In place of calculations or measurements, all entries below give a machine-learned model's estimate of what the named method would yield. Some random noise has been added.

Q: What is the estimated HSE06 total binding energy (fully separated minus clustered, neutral charge states throughout) for the InZn3V cluster in germanium? A: 3.73 eV.
System: the Sn(100)/B-ended aluminium diboride-type ScB2(11-21) boundary decorated with a sheet density of 8.6e14 O atoms per cm² (remark: not checked against measurements); functional: estimated r2SCAN; relaxed separation work (lower of the values for leaving the impurity on the film or on the substrate): 0.6 J/m².
Based on estimated r2SCAN, the dopant segregation energy (best interface site relative to the semiconductor interior, negative if the interface is preferred) for a single Al atom replacing Ge placed at the ZrSi2-on-Ge(111) interface (remark: an idealized interface) is estimated at -0.8 eV.
System: Cu(111) on ε-TaN-type TaN(11-20) with 2.6 B atoms per square nanometre between them (remark: this method has passed no lab check, and failed one on pairs that react); functional: estimated r2SCAN+rVV10; work of separation after relaxation: about 2.6 J/m².
For the pair stabilization energy (energy saved by combining two neutral defects into a neutral complex) of a defect pair in rutile SnO2 with the Mo_i defect next to Co on the Sn sublattice, estimated HSE06 yields about 4.9 eV.
This section concerns Ga on the Si sublattice paired with the B-on-Si substitution at nearest-neighbour distance in Si (Fd-3m), whose neutral complex binding energy in estimated HSE06 is about 0.4 eV.
The neutral-pair binding energy that estimated HSE06 assigns to a defect pair in Ge (Fd-3m) with Zn at a site normally held by Ge next to the O-on-Ge substitution is 1.8 eV.
Here the binding energy (energy released when two neutral defects form a neutral pair) for a pair of adjacent defects in germanium comprising S at a site normally held by Ge and a single Au interstitial is given by estimated HSE06 as 1.7 eV.
Next is monolayer MoSe2 containing an added Pd atom on top of the layer and substitutional Cl on the Se site as nearest neighbours, where estimated HSE06 puts the pair binding strength (energy by which the neutral pair lies below its separate neutral constituents) at 0.9 eV.
We report the estimated r2SCAN interfacial segregation energy for a single Ni interstitial at an interface site in the Mg (hcp)/Si(001) stack (remark: an idealized interface) as -1.2 eV.
For reference, the estimated r2SCAN segregation energy (minimum dopant energy over interface sites minus its energy within the semiconductor) for a substitutional C atom at the interface of Mo on Si(111) (remark: an idealized interface) is about 0.40 eV.
The estimated r2SCAN+rVV10 prediction for the interfacial work of separation (both surfaces relaxed, impurity retained by the one that binds it more strongly) of the Ir(111)/Fe2P-type Pd2Si(11-21) junction incorporating C impurities at 3.8e14 cm⁻² (remark: this method has passed no lab check, and failed one on pairs that react) is 3.1 J/m².
